About these data: all values are estimated by a machine-learned model of the named method and are neither calculated nor measured. Some random noise has been added.

We consider the Zr_Ge-Bᵢ associate in zinc-blende SiGe (ordered alloy), for which the ML-predicted HSE06 binding energy (positive if they attract) (between neutral defects) is 1.30 eV.
Modelling F on P's site next to F on P's site in zinc-blende GaP (F-43m) with ML-predicted HSE06, one finds that the pairing energy (neutral defects, energy cost of separating the pair) is about 1.7 eV.
The ML-predicted r2SCAN prediction for the segregation energy (best interface site versus semiconductor bulk, negative values favour pile-up) of a single Zn interstitial at the buried interface of Ni3Ge-covered Si(110) (remark: an idealized interface) is -2.06 eV.
Next is a cluster of one In and three As substituted next to a vacancy in diamond cubic elemental silicon (#227), where ML-predicted HSE06 puts the total binding energy (neutral cluster relative to all its separate neutral parts, positive if bound) at 7.17 eV.
Within ML-predicted HSE06, the binding energy for neutral pair from neutral constituents (positive if bound) for Li_i–Ti_i in diamond cubic silicon (Fd-3m) comes to 0.7 eV.
